## Ga₂SiZr(001) (Amm2)
ML-RPBE results
adsorption energy of N by RPBE: -0.2 eV

## CEr₅Ge₃(30-34) (P6₃/mcm)
ML-r²SCAN results
adsorption energy of H by r2SCAN: -1.1 eV

## BaSr2Al2N4 (Pnna), (010) surface
ML-RPBE results
adsorption energy of OH by RPBE: -0.9 eV

## Mn₃Pt₅(221) (Cmmm)
an ML model of the study of adsorption in HSE06 (starting from r²SCAN's structures) results
adsorption energy of O by HSE06: 0.4 eV

## Sb2YLuBr3 (P4/mmm), (112) surface
an ML model of the study of adsorption in HSE06+D4 (starting from r²SCAN's structures) results
adsorption energy of N by HSE06+D4: 0.2 eV

## C₄CuP₄Pt(001) (Cmcm)
an ML model of the study of adsorption in HSE06+D4 (starting from r²SCAN+rVV10's structures) results
adsorption energy of O by HSE06+D4: 0.9 eV

## Ag₃O₁₂Rh₂Ru₂(110) (I-42d)
an ML model of the study of adsorption in HSE06+D4 (starting from r²SCAN's structures) results
adsorption energy of S by HSE06+D4: -0.8 eV

## Co (P63/mmc), (0001) surface
ML-r²SCAN results
adsorption energy of O by r2SCAN: -0.3 eV

## C6H18B10S2 (P-1), (111) surface
an ML model of the study of adsorption in HSE06 (starting from r²SCAN+rVV10's structures) results
adsorption energy of CO by HSE06: 0.0 eV

## In₃Sn₂(110) (I4/mmm)
ML-RPBE results
adsorption energy of H by RPBE: 0.5 eV

## Al₄Cu₄Hg(001) (I4/mmm)
ML-RPBE results
adsorption energy of H by RPBE: 0.3 eV

## Ni₇Pd₆(110) (P4/mmm)
an ML model of the study of adsorption in HSE06+D4 (starting from r²SCAN's structures) results
adsorption energy of OH by HSE06+D4: -0.2 eV

## Cu₁₃Fe₁₄Ge₈(111) (Pm-3m)
ML-RPBE results
adsorption energy of OH by RPBE: -0.4 eV

## Be₇Ga₂K₂Sn₇(51-2) (Cm)
an ML model of the study of adsorption in HSE06 (starting from r²SCAN's structures) results
adsorption energy of F by HSE06: -2.0 eV

## Ga₈IrY₂(110) (P4/mmm)
an ML model of the study of adsorption in HSE06+D4 (starting from r²SCAN's structures) results
adsorption energy of OH by HSE06+D4: -1.3 eV

## BCo₅Si₂(001) (I4/mcm)
ML-r²SCAN results
adsorption energy of N by r2SCAN: -0.5 eV

## Y12Ti4Co6Si6Ge3 (P-6m2), (10-16) surface
ML-r²SCAN results
adsorption energy of H by r2SCAN: -1.3 eV

## pyrite-type germanium oxide(210)
ML-BEEF-vdW, on RPBE's structures results
adsorption energy of H by BEEF-vdW: 0.0 eV

## CuSTeZn(112) (P-4m2)
an ML model of the study of adsorption in HSE06 (starting from r²SCAN+rVV10's structures) results
adsorption energy of H by HSE06: -0.2 eV

## AsBi₄Se₇(10-13) (P-3m1)
an ML model of the study of adsorption in HSE06+D4 (starting from r²SCAN's structures) results
adsorption energy of H by HSE06+D4: 0.0 eV

## CsFe₂KS₄(101) (C2)
ML-RPBE results
adsorption energy of NH2 by RPBE: 0.6 eV

## MgNi(110) (Pm-3m)
ML-RPBE results
adsorption energy of H by RPBE: -0.6 eV

## BMo₄Zr₉(10-10) (P6₃/mmc)
ML-RPBE results
adsorption energy of O by RPBE: -3.2 eV

## CrMn2Ru (P4/mmm), (110) surface
an ML model of the study of adsorption in HSE06 (starting from r²SCAN's structures) results
adsorption energy of CH3 by HSE06: 0.2 eV